a-Hf0.53Mg0.33La0.14O1.6 | ML-r²SCAN+rVV10 (remark: a learned potential made the glass) | density 7.41 g/cm³
Si20H40Ag2N2O6S8 in P-1 | ML-r²SCAN+rVV10 | hole mass 5.0 m_e
Lu2HfSc3N3 in R3m, #160 | ML-r²SCAN | shear modulus 61 GPa
BaAl2O4 in P21/c, #14 | ML-r²SCAN | electronic permittivity by r2SCAN 2.91